Ag2 Al1 In1 S3 Se1 in P1, no. 1 / ML-r²SCAN / electron Frohlich coupling 0.51
Er1 O3 Pr1 in Pnma, no. 62 / ML-r²SCAN / electron Frohlich coupling 4.6
Ca2 Ge1 in Fm$\bar{3}$m, no. 225 / ML-r²SCAN / electron Frohlich coupling 0.59
Ba24 Mo7 O48 Rh1 in P$\bar{1}$, no. 2 / ML-r²SCAN / electron Frohlich coupling 6.4